ML estimates for materials that may not exist (not first-principles results):

scandium copper antimonide Sc3Cu4Sb2 in C2/m, No. 12 by ML-DFT (r2SCAN) → bulk modulus 96 GPa
tungsten (W) in Pm-3n, No. 223, dilute La dopant by ML-DFT (r2SCAN) → enthalpy of solution from the pure element 5.23 eV
ruthenium tin telluride RuSnTe in P21/c, No. 14 by ML-DFT (r2SCAN) → electronic dielectric constant 21.8
KSrMgNbO6 in F-43m by ML-DFT (r2SCAN) → ΔH_f -2.61 eV per atom
a-La19.7Si16.8Ti3.6O38.9N21 by ML-DFT (r2SCAN) (remark: a learned potential made the glass) → predicted band gap E_g including band-tail states 2.70 eV
BAs(001) with a V2C overlayer by ML-DFT (r2SCAN) → interface energy 1.71 J/m2
Ag2 Ga2 Se3 Te1 in C2, No. 5, Mg on the Ga site by ML-hybrid DFT (HSE06) (remark: further charges may be stable) → (1-/0) level relative to the valence band maximum 0.02 eV
Cd6 Cs8 Hg1 Mg6 Te18 Th1 in P21, No. 4 by ML-r2SCAN+rVV10 → ΔH_f -1.04 eV per atom
Sn(100) on PbF2(111) (fluorite structure) by ML-r2SCAN+rVV10 (remark: this method failed a lab check) → work of separation W_sep 0.38 J/m2
YCuTe2 in P3m1, temperature: 300 by ML-r2SCAN+rVV10 → directionally averaged lattice thermal conductivity κ_l at 300 K for a monoisotopic composition (Peierls–Boltzmann equation, r2SCAN) 3.9 W/(m·K)
Ti in the Ir matrix (T = 800 K) by ML-DFT (r2SCAN) → free energy of grain boundary segregation -0.20 eV
lanthanum (La) in P63/mmc, No. 194, dilute Ba dopant by ML-DFT (r2SCAN) → enthalpy of solution from the pure element 0.49 eV
intermetallic Ba4Pt2Al3 in C2/m, No. 12 by ML-DFT (r2SCAN) → ΔH_f -0.62 eV per atom
amorphous As51Te49 by ML-r2SCAN+rVV10 (remark: a learned potential made the glass) → material density 5.34 g/cc
vanadium molybdenum antimonide V5MoSb3 in P63/mcm, No. 193, (11-22) surface by ML-DFT (r2SCAN) → surface energy σ 1.25 J/m2
intermetallic HfZrRhCu in Amm2, No. 38 by ML-DFT (r2SCAN) → predicted energy band gap 0.00 eV
amorphous Si68La17P15 oxynitride with 81% N by ML-r2SCAN+rVV10 (remark: a learned potential made the glass) → material density 3.79 g/cc
W3Hf on amorphous HfO2 by ML-DFT (r2SCAN) (remark: a learned potential made the glass) → work of separation with slabs frozen at the interface geometry 3.45 J/m2
Ca13AlTe7Se7 in R3, (01-12) surface by ML-DFT (r2SCAN) → surface energy σ 0.46 J/m2
RuAl(110) on V2C(111) (ζ-Fe2N structure) by ML-r2SCAN+rVV10 (remark: this method failed a lab check) → work of separation W_sep 3.91 J/m2
bilayer HfSe3 by ML-r2SCAN+rVV10 (remark: this method failed a lab check) → ideal work of separation 0.339 J/m2
magnesium telluride (MgTe) in R-3m, No. 166, Mg hopping between interstitial positions, ion charge: 2, path: the easiest by ML-r2SCAN+rVV10 on a learned potential's paths → migration barrier 0.59 eV
Ba3 O7 Si2 in Fmm2, No. 42, interchange of one Ba atom and one Si atom, charge: 0 by ML-DFT (r2SCAN) → antisite pair formation energy (nearby sites) 6.13 eV
9R perovskite barium metasilicate, La on the Ba site, in the growth that favours it most by ML-r2SCAN with HSE06 band edges (remark: further charges may be stable) → defect formation energy E^f for a mid-gap Fermi level -0.80 eV